Estimated by a model fitted to DFT

According to ML-r²SCAN+rVV10, a Pnma Ni<sub>3</sub>B (010)/Im-3m W (111) junction has a work of separation (WoS) of 5.5 J m⁻².
At the ML-r²SCAN+rVV10 level, a F-43m InAs (110)/P-3m1 CaMg<sub>2</sub>Bi<sub>2</sub> (0001) junction shows a work of separation (WoS) of 0.7 J m⁻².
At the ML-r²SCAN+rVV10 level, a Pnnm CuSe<sub>2</sub> (101)/Pm-3m NbIr<sub>3</sub> (100) junction shows a work of separation (WoS) of 3.4 J m⁻².
At the ML-r²SCAN+rVV10 level, a Cmcm CrB (021)/Pm-3n W (110) junction shows a work of separation (WoS) of 6.4 J m⁻².